1. Bi2AlCrO6 in P2_1/c, neutral point defect v_O, oxygen chemical potential at its upper limit: ML-r²SCAN+U energy of formation 4.5 eV
2. ML zirconium triselenide supported on antimony(01-12): ML-r²SCAN+rVV10 with HSE06 band edges (remark: this method failed a lab check) n-type Schottky barrier height 0.4 eV
3. cobalt aluminide (110)/lanthanum scandate (001) interface: ML-r²SCAN+rVV10 (remark: this method failed a lab check) work of separation 1.6 J m-2
4. Ca5Pm7Tl2Sn2Pd4 in P2/m: ML-r2SCAN elastic shear modulus 26 GPa
5. Mg3Ag6In in P2_1/m: ML-r2SCAN elastic shear modulus 25 GPa
6. amorphous HfO2-GeO2 (molar ratio 87:13): ML-r²SCAN with HSE06's shift (remark: a learned potential made the glass; this method failed a lab check) estimated Tauc bandgap E_g 5.4 eV
7. mercury diiodide in P2_1/c: ML-r²SCAN+rVV10 conduction-band effective mass 0.4 m0
8. MgOs2Zn5 in I4mm: ML-r2SCAN heat of formation 0.0 eV/atom
9. amorphous Hf0.73Al0.27O0.31N1.04: ML-r²SCAN+rVV10 (remark: a learned potential made the glass) per-atom formation energy -2.1 eV/atom
10. Ba2PuTiO6 in Fm-3m: ML-r²SCAN+rVV10 bulk modulus B_0 159 GPa
11. strontium metavanadate in P2_1: ML-r²SCAN+U heat of formation -2.7 eV/atom
12. amorphous Y2O3–Al2O3–SiO2 (33.1 mol% Y2O3, 28.2 mol% Al2O3, 38.7 mol% SiO2): ML-r2SCAN (remark: a learned potential made the glass) ΔE_form -3.4 eV/atom
13. amorphous Zn55Sn27Co18 oxide: ML-r²SCAN+rVV10 (remark: a learned potential made the glass) per-atom formation energy -1.7 eV/atom
14. In2AsP in I-42d, (110) surface, from the bulk band edges: ML-HSE06 IP 5.4 eV
15. (031)-oriented KGd(CO3)2 surface in Pmc2_1, from the bulk band edges: ML-HSE06 IP 7.2 eV
16. (11-2)-oriented Mn3NiAl2 surface in C2/m: ML-r2SCAN surface energy per unit area 1.7 J m-2